Estimated by a model fitted to DFT

Pt(100) deposited on NiSi2(110); ML-predicted r2SCAN+rVV10; ideal work of separation 4.5 J/m²
hexagonal CdSe(11-20) deposited on RbI(100); ML-predicted r2SCAN+rVV10; ideal work of separation 0.3 J/m²
Th(110) deposited on Sr2NI(11-20); ML-predicted r2SCAN+rVV10 (remark: this method failed a lab check: work of separation); ideal work of separation 1.2 J/m²
Ni3Se2(10-11) deposited on RuSb2(101); ML-predicted r2SCAN+rVV10 (remark: this method failed a lab check: work of separation); ideal work of separation 1.2 J/m²
I4/mmm Y2BiO2(001) on Pm-3m ScRh3(100); ML-predicted r2SCAN+rVV10; ideal work of separation 3.5 J/m²
P63/mcm Ta5N6(0001) on Fm-3m Na2O(111); ML-predicted r2SCAN+rVV10 (remark: this method failed a lab check: work of separation); ideal work of separation 1.1 J/m²
Fm-3m LiI(110) on Imma NiFe2O4(100) [spinel (110)]; ML-predicted r2SCAN+rVV10; ideal work of separation 1.1 J/m²
BaNbO3(111) deposited on SrTl(111); ML-predicted r2SCAN+rVV10; ideal work of separation 2 J/m²
Pm-3m SrTl(111) on Pm-3m SmRh(110); ML-predicted r2SCAN+rVV10; ideal work of separation 1.7 J/m²
TaRu(101) deposited on ThP(100); ML-predicted r2SCAN+rVV10; ideal work of separation 2.6 J/m²
orthorhombic CsPbBr3(010) deposited on InGaP2(112) [zincblende (110)]; ML-predicted r2SCAN+rVV10; ideal work of separation 0.5 J/m²
R-3m Bi4Se3(0001) on P63mc CdSe(11-20); ML-predicted r2SCAN+rVV10 (remark: this method failed a lab check: work of separation); ideal work of separation 0.3 J/m²
AgCuS(001) deposited on Li2Te(111); ML-predicted r2SCAN+rVV10; ideal work of separation 0.6 J/m²
MgPd(100) deposited on Ba2TiO4(10-1); ML-predicted r2SCAN+rVV10 (remark: this method failed a lab check: work of separation); ideal work of separation 1.2 J/m²
Th(111) deposited on PdTe(0001); ML-predicted r2SCAN+rVV10; ideal work of separation 3.4 J/m²
ZrTe(10-11) deposited on Cu(111); ML-predicted r2SCAN+rVV10; ideal work of separation 2.5 J/m²
P21/m ZrTe3(001) on Cmcm FeAl6(001); ML-predicted r2SCAN+rVV10; ideal work of separation 0.8 J/m²
Pd(100) deposited on CrO2(101); ML-predicted r2SCAN+rVV10; ideal work of separation 2.1 J/m²
Sm(0001) deposited on HfGe2(010); ML-predicted r2SCAN+rVV10; ideal work of separation 2.8 J/m²
Zr2Se(010) deposited on Pa(101); ML-predicted r2SCAN+rVV10; ideal work of separation 3 J/m²
In(101) deposited on ZrAl3(001); ML-predicted r2SCAN+rVV10; ideal work of separation 1.7 J/m²
MoN(10-11) deposited on CuInO2(11-20); ML-predicted r2SCAN+rVV10 (remark: this method failed a lab check: work of separation); ideal work of separation 1.9 J/m²
I23 Bi12GeO20(100) on Immm K2PtS2(001); ML-predicted r2SCAN+rVV10; ideal work of separation 0.5 J/m²
Nb(110) deposited on Co2Si(101); ML-predicted r2SCAN+rVV10; ideal work of separation 5.2 J/m²
P63/mmc Hf(10-10) on P-3m1 Ta2C(0001); ML-predicted r2SCAN+rVV10; ideal work of separation 4.7 J/m²
Nb(111) deposited on WB2(0001); ML-predicted r2SCAN+rVV10; ideal work of separation 4.7 J/m²
Ti3AlN(110) deposited on ThGe(100); ML-predicted r2SCAN+rVV10; ideal work of separation 3 J/m²
TiIr3(110) deposited on ZnF2(110); ML-predicted r2SCAN+rVV10 (remark: this method failed a lab check: work of separation); ideal work of separation 1.4 J/m²
Ta2C(01-11) deposited on Ta5B6(111); ML-predicted r2SCAN+rVV10; ideal work of separation 4 J/m²
Fm-3m InTe(111) on Fm-3m Au(110); ML-predicted r2SCAN+rVV10; ideal work of separation 1.7 J/m²
AlInN2(100) [wurtzite (11-20)] deposited on SrZnO2(001); ML-predicted r2SCAN+rVV10; ideal work of separation 2.5 J/m²
Pt2Si3(0001) deposited on Zr3AlN(021); ML-predicted r2SCAN+rVV10; ideal work of separation 3.7 J/m²